| Crystal | Space group | Theory | Remark | Result |
|---|---|---|---|---|
| ZrSnSi$_2$O$_7$ | #5 | ML-r²SCAN | - | ΔE$_f$ -2.8 eV per atom |
| NaV$_6$Te$_4$S$_6$ | #6 | ML-r²SCAN | - | bare plasma frequency ω$_{pl}$ 0.9 eV |
| (100) AlTiMoO$_6$ surface | #102 | ML-r2SCAN+U | - | specific surface energy 1.1 J/m2 |
| junction between NaNbO$_3$ and Ba$_{0.5}$Pb$_{0.5}$SnO$_3$ on a (001) LaInO$_3$ substrate | - | an ML model of a dielectric-dependent hybrid+SOC | this method failed a lab check | band offset CBM(Ba$_{0.5}$Pb$_{0.5}$SnO$_3$) − CBM(NaNbO$_3$) -0.1 eV |